Surrogate-model predictions

| Compound | Space group | System | Method | Remark | Result |
|---|---|---|---|---|---|
| bixbyite Y2O3 | - | Ge at an Y site paired with an extra, interstitial N atom | surrogate HSE06 | - | binding energy in the neutral charge state 2.93 eV |
| monoclinic ZrO2 | - | interstitial Zn atom with charge +2 | surrogate r2SCAN | - | energy barrier for diffusion (excluding formation) 2.14 eV |
| cubic diamond (C) | - | Na-on-C substitution directly beside the Ni interstitial | surrogate HSE06 | shallow levels aren't counted | location of ε(-1/-2) above the valence band edge 3.68 eV |
| crystalline InGaZnO4, with Ga and Zn ordered in rows | - | complex of a single Sn atom replacing In and the Co_i defect at nearest-neighbour separation | ML-predicted HSE06 | - | charge-neutral pair binding energy -0.44 eV |
| HfSiO4 | I41/amd | nearest-neighbour pair of Be substituting for Si and C on the Si sublattice | surrogate HSE06 | - | binding energy when E_F lies at mid-gap 0.26 eV |
| w-AlN | - | As on N's site next to Sb on Al's site | surrogate HSE06 | - | binding energy of the complex formed via As_N(0) + Sb_Al(0) → As_N–Sb_Al(0) 0.71 eV |
| alpha-Al2O3 | R-3c | Mg at a site normally held by Al next to a single Sr atom replacing Al | estimated HSE06 | - | complex binding energy, Mg_Al(-1) + Sr_Al(-1) → Mg_Al–Sr_Al(-2) -0.44 eV |
| La2O3 | P-3m1 | vanadium migration by the interstitial mechanism, hexagonal, charge +3 | estimated r2SCAN | - | migration barrier 1.58 eV |
| polar orthorhombic HfO2 | - | nearest-neighbour configuration of the C-on-O substitution and a single Lu atom replacing Hf | ML-estimated HSE06 | shallow levels aren't counted | thermodynamic 0/-1 level above the valence band 3.34 eV |
| cuprite Cu2O | - | first-neighbour pair formed by B substituting for Cu and interstitial H | estimated HSE06 | - | binding energy (positive if they attract) (Fermi level at the valence band's top) -0.07 eV |
| α-SnO | P4/nmm | Si on O's site next to Si on O's site | ML-predicted HSE06 | - | binding energy (positive if they attract) (Si_O(0) + Si_O(+4) + h⁺ → Si_O–Si_O(+5)) 1.88 eV |
| bulk 2H-WS2 | - | nearest-neighbor pair of Ti in place of one W atom and Cl substituting for S | ML-estimated HSE06 | - | binding energy evaluated at mid-gap 1.55 eV |
| zinc-blende gallium phosphide | F-43m, No. 216 | diffusion of interstitial vanadium, charge state +1 | ML-predicted HSE06 | - | migration barrier 1.09 eV |
| bulk 2H-MoS2 | - | Sn on Mo's site next to W on Mo's site | ML-predicted HSE06 | shallow levels aren't counted | location of ε(-1/-2) above the valence band edge 0.7 eV |
| wurtzite GaN | - | Y on the Ga sublattice paired with Si occupying one Ga site at nearest-neighbour distance | ML-HSE06 | - | binding energy (positive if they attract) (Fermi level at the valence band's top) 0.14 eV |
| rutile SnO2 | - | complex of substitutional Sc on the Sn sublattice and a Ta atom occupying a Sn site | surrogate HSE06 | - | binding energy when E_F lies at the conduction band's bottom 0.74 eV |
| wurtzite BeO | - | Ge_Be-F_i pair | ML-predicted HSE06 | - | reaction energy gain for Ge_Be(0) + F_i(-1) → Ge_Be–F_i(-1) 0.91 eV |
| 4H-SiC | - | niobium atom occupying a carbon site beside gallium at a silicon site | ML-predicted HSE06 | shallow levels aren't counted | 0/-1 charge-state transition energy above the VBM 3.09 eV |
| quartz-type GeO2 | - | C_O-Mg_Ge complex | surrogate HSE06 | shallow levels aren't counted | +2/+1 thermodynamic level (from VBM) 2.8 eV |
| Hf0.5Zr0.5O2 in hafnia's polar orthorhombic form, with Hf and Zr in alternate (001) planes | - | complex of La at a Zr site and a Be interstitial | ML-HSE06 | - | pair binding energy for a Fermi level at mid-gap 0.5 eV |
| β-Si3N4 | - | nearest-neighbor pair of C substituting for N and a B atom occupying a Si site | ML-estimated HSE06 | - | binding energy (positive if they attract) (B_Si(-1) + C_N(+1) → B_Si–C_N(0)) 1.58 eV |
| CaF2 | - | Ga on interstitial sites carrying total charge +3, fluorite-type | ML-predicted HSE06 | - | long-range migration barrier 1.81 eV |
| β-Ga2O3 | - | one Ga atom in an interstitial position with an extra Be atom between lattice sites as its nearest neighbour | surrogate HSE06 | - | complex binding energy for total charge +5 -1.47 eV |
| diamond cubic Si | - | complex of vanadium in an interstitial position and a substitutional N atom | estimated HSE06 | - | pair binding energy ((N(Si)–vanadium(i))• from N(Si)× + vanadium(i)•, positive means attraction) 1.89 eV |